Task: estimate the ML-r2SCAN result for the copper–iridium anti-site defect pair in Cu₃Ir₄MgO₁₂ in No. 204 (charge: 0).
Answer: formation energy of a close antisite pair 1.02 eV

Q: What does ML-r2SCAN give for the gallium–indium anti-site defect pair in ordered Ga₀.₅In₂.₅Zn₂ in No. 123 (charge: 0)?
A: The formation energy of a close antisite pair is -0.06 eV.

Task: estimate the ML-r²SCAN+rVV10 result for the calcium–barium anti-site defect pair in As₂BaCaSn in No. 36 (charge: 0).
Answer: formation energy of a close antisite pair 0.32 eV

Task: estimate the ML-r2SCAN result for the zirconium–carbon anti-site defect pair in CHfSnZr in No. 164 (charge: 0).
Answer: formation energy of a close antisite pair 8.13 eV